## TiCr4Cd2Sb2Pd16 (P-4m2, tetragonal)
ML-r2SCAN results
bulk modulus K: 154 GPa

## Ca2ScAsO6 (P21/c), Ge on As's site
ML-r²SCAN with HSE06 band edges results
remark: further charges may be stable
(0/1-) CTL above the VBM: 1.1 eV